Regarding CaCuMo, its ML-estimated rigidity modulus is 35.0 GPa.
Regarding K6TiSn3C4 (potassium titanium tin carbide), its ML-estimated rigidity modulus is 15.3 GPa.